Estimates for ideal, clean interfaces

{"formula": "film of Fm-3m HfN(100) on P6_3/mmc Sr(10-11)", "xc": "ML-estimated r2SCAN+rVV10", "interface separation energy [J/m2]": 1}
{"formula": "film of F-43m BP(110) on P3_121 BeF2(10-10)", "xc": "ML-estimated r2SCAN+rVV10", "interface separation energy [J/m2]": 1.1}
{"formula": "I4/m Nb4N5(100) on Fm-3m TbN(100)", "xc": "ML-estimated r2SCAN+rVV10", "remark": "this method failed a lab check: work of separation", "interface separation energy [J/m2]": 2.3}
{"formula": "film of Pm-3n V3Si(100) on P6/mmm BaAg5(11-21)", "xc": "ML-estimated r2SCAN+rVV10", "interface separation energy [J/m2]": 2.2}